- AlAsSb (50% Sb)/AlAsSb (75% Sb) heterojunction, coherently strained to (110)-oriented InP: ML-HSE06+SOC (remark: this method failed a lab check) band offset CBM(second layer) − CBM(first layer) -0.1 eV
- GaAsP (75% P)/Al0.3125Ga0.6875As0.1875P0.8125 heterojunction, coherently strained to (110)-oriented GaP: ML-HSE06+SOC (remark: this method failed a lab check) band offset CBM(second layer) − CBM(first layer) -0.2 eV
- In0.3125Al0.3125Ga0.375N/CdZnO (18.75% Cd) heterojunction, coherently strained to (0001)-oriented GaN: ML-HSE06+SOC (remark: this method failed a lab check) band offset CBM(second layer) − CBM(first layer) -0.3 eV
- In0.625Al0.375As0.75Sb0.25/InAlAs (25% In) heterojunction, coherently strained to (001)-oriented In0.125Al0.875As: ML-HSE06+SOC (remark: this method failed a lab check) band offset CBM(second layer) − CBM(first layer) 0.4 eV
- In0.25Al0.75As0.75Sb0.25/AlGaAs (62.5% Al) heterojunction, coherently strained to (001)-oriented InAs: ML-HSE06+SOC (remark: this method failed a lab check) band offset CBM(second layer) − CBM(first layer) -0.2 eV
- Hg0.0625Zn0.9375S0.1875Se0.8125/InAs heterojunction, coherently strained to (001)-oriented In0.375Al0.625P: ML-HSE06+SOC (remark: this method failed a lab check) band offset CBM(second layer) − CBM(first layer) -0.7 eV
- In0.5Al0.5As/Zn0.6875Mg0.3125Se0.625Te0.375 on InP(110): ML-HSE06+SOC (remark: this method failed a lab check) band offset CBM(second layer) − CBM(first layer) 0.2 eV
- In0.3125Al0.3125Ga0.375As0.625Sb0.375/GaAsSb (62.5% Sb) heterojunction, coherently strained to (001)-oriented GaP0.25Sb0.75: ML-HSE06+SOC (remark: this method failed a lab check) band offset CBM(second layer) − CBM(first layer) 0.0 eV